Values estimated by a neural network for real and hypothetical materials (not first-principles results):

When 1L HfSe2 in contact with Al (110) is calculated with ML-r2SCAN+rVV10 with HSE06 band edges (remark: this method failed a lab check), the n-type barrier height is 0.20 eV.
We ran ML-r2SCAN with HSE06 band edges on ZnO (000-1) contacted by Zr3Si2 (remark: this method failed a lab check) and found that its n-type barrier height is 0.13 eV.
We ran ML-r²SCAN on the Al_Pd + Pd_Al antisite pair in AlPd5Mg (space group P4/mmm) (charge: 0) and found that its antisite pair formation energy (nearby sites) is 1.07 eV.
We ran ML-r²SCAN on La2Ru2Al (space group Cmce) and found that its plasma frequency ωp is 2.90 eV.
When a (001)-oriented NiErBC surface (space group P4/nmm) is calculated with ML-r²SCAN, the E_vac − EF is 3.11 eV.
We ran ML-r2SCAN+rVV10 on amorphous Sn52Mg31Ga11Zn6 oxide (remark: a learned potential made the glass) and found that its ρ is 5.63 g cm⁻³.
When H-terminated diamond (111) contacted by TiAl3 is calculated with ML-r2SCAN with HSE06 band edges (remark: this method failed a lab check), the n-type barrier height is 4.82 eV.
When P and S on each other's sites in Ge3P2S8 (space group P-1) (charge: 0) is calculated with ML-r2SCAN+rVV10, the antisite pair formation energy (nearby sites) is 2.55 eV.
When NiV2O6 (nickel metavanadate) (space group P2/m) is calculated with ML-HSE, the ion-clamped dielectric constant is 5.40.
We ran ML-r²SCAN on crystalline MoNi on amorphous HfO2 with 2 O/nm² between them (remark: a learned potential made the glass) and found that its unrelaxed W_sep is 2.85 J m-2.
We ran ML-HSE06 + SOC on a Ga0.75Al0.25N/Al0.9375In0.0625N heterostructure (substrate: Al0.1875Ga0.8125N(0001)) (remark: this method failed a lab check) and found that its valence band offset (first layer relative to the second layer) is 0.39 eV.
When C2/m Ni3Sn4(100) on Pmn21 Ag3PSe4(010) is calculated with ML-r2SCAN+rVV10 with HSE06 band edges (remark: this method failed a lab check), the n-type barrier height is 0.65 eV.
When N on O's site in Cs2C2O4 (space group P21/c) is calculated with ML-HSE (remark: further charges may be stable), the trap level Et − Ev (0/1−) is 3.15 eV.
We ran ML-r2SCAN+rVV10 on melt-quenched amorphous In24.7Si7.1Ge5.6O62.5 (remark: a learned potential made the glass) and found that its E-modulus is 93 GPa.
We ran ML-r2SCAN+rVV10 with HSE06 band edges on a tetragonal SrAu2O4 (100)/tetragonal InGaSb2 (112) [zincblende (110)] stack and found that its valence band offset (film relative to the substrate) is -1.97 eV.
When a cubic CsF (110)/cubic CdS (100) stack is calculated with ML-r2SCAN+rVV10 with HSE06 band edges, the valence band offset (film relative to the substrate) is -2.36 eV.
When the (11-20) surface of Hf3ZrS8 (space group R-3m) is calculated with ML-r2SCAN+rVV10, the surface energy per unit area is 0.70 J m-2.
We ran ML-r2SCAN+rVV10 on bilayer TaS4I (remark: this method failed a lab check) and found that its reversible work of separation per unit interface area is 0.254 J m-2.
When Ti2Tl2O5 (space group C2/m) is calculated with ML-HSE, the estimated Eg is 3.37 eV.
We ran ML-r²SCAN on Ra2P (space group P-3m1) and found that its plasma frequency ωp is 1.68 eV.
When a (010)-oriented Rb2Se2 surface (space group Pbam) (from the bulk band edges) is calculated with ML-HSE, the ionisation energy is 3.41 eV.
When a crystalline Pt3ZrC4 gate electrode on a-Al2O3 is calculated with ML-r²SCAN (remark: a learned potential made the glass), the unrelaxed W_sep is 1.60 J m-2.
When Ge (111) contacted by RhSn2 is calculated with ML-r2SCAN with HSE06 band edges (remark: this method failed a lab check), the n-type barrier height is 0.67 eV.
We ran ML-r²SCAN on the (011) face of CaFe2O4 (calcium ferrite) (space group Imma) (from the bulk band edges) and found that its ionisation energy is 4.05 eV.